Properties predicted by machine learning for known or invented materials (not first-principles results)

At the ML-r2SCANh level, Pb3Mg3(GeO6)(SiO4)2 (No. 150) shows an electronic contribution to the dielectric constant of 3.51.